1. glassy Si23.6Al7.7Y5.5O55.6N7.6: ML-DFT-HSE06 (remark: a learned potential made the glass) estimated bandgap with tail states 4.97 eV
2. glassy Al21.5Si15.3Ti2.3O47.5N13.4: ML-DFT-r2SCAN (remark: a learned potential made the glass) estimated bandgap with tail states 2.49 eV
3. glassy aluminum-arsenic-selenium-sulfur (8 at.% Al, 15 at.% As, 58 at.% Se and 19 at.% S): ML-r²SCAN+D3 (remark: a learned potential made the glass) estimated band gap excluding tail states 1.59 eV
4. glassy gallium-arsenic-tellurium-selenium (8 at.% Ga, 37 at.% As, 15 at.% Te and 40 at.% Se): ML-r²SCAN+D3 (remark: a learned potential made the glass) estimated band gap excluding tail states 1.39 eV
5. glassy Al18.6Si15.3Ti2.6O63.6: ML-DFT-r2SCAN (remark: a learned potential made the glass) estimated bandgap with tail states 3.22 eV
6. glassy La26.9Sr9Si4.9O59.2: ML-DFT-HSE06 (remark: a learned potential made the glass) estimated bandgap with tail states 4.73 eV
7. amorphous Si87Ta13 oxynitride with 19% N: ML-DFT-HSE06 (remark: a learned potential made the glass) estimated bandgap with tail states 3.69 eV
8. glassy germanium-arsenic-selenium (20 at.% Ge, 49 at.% As and 31 at.% Se): ML-DFT-HSE06 (remark: a learned potential made the glass) estimated band gap excluding tail states 1.78 eV
9. glassy germanium-silicon-tellurium (13 at.% Ge, 30 at.% Si and 57 at.% Te): ML-r²SCAN+D3 (remark: a learned potential made the glass) estimated band gap excluding tail states 1.25 eV
10. glassy gallium-germanium-tellurium (3 at.% Ga, 50 at.% Ge and 47 at.% Te): ML-r²SCAN+D3 (remark: a learned potential made the glass) estimated band gap excluding tail states 1.00 eV
11. amorphous Ge40Sb8Se38S14: ML-r²SCAN+D3 (remark: a learned potential made the glass) estimated band gap excluding tail states 1.50 eV
12. glassy Si22.4Al6.6Y6.2Ta3.5O39.3N22.1: ML-DFT-HSE06 (remark: a learned potential made the glass) estimated bandgap with tail states 4.03 eV
13. glassy Mg27.6La12Si4.9O55.5: ML-DFT-r2SCAN (remark: a learned potential made the glass) estimated bandgap with tail states 3.83 eV
14. amorphous Ni42Al29Y17Si12 oxide: ML-DFT-r2SCAN (remark: a learned potential made the glass) estimated bandgap with tail states 3.48 eV
15. glassy Al20.1Sr10.4Si9.6O59.8: ML-DFT-r2SCAN (remark: a learned potential made the glass) estimated bandgap with tail states 4.17 eV
16. amorphous Si91Sc9 oxynitride with 34% N: ML-DFT-r2SCAN (remark: a learned potential made the glass) estimated bandgap with tail states 3.22 eV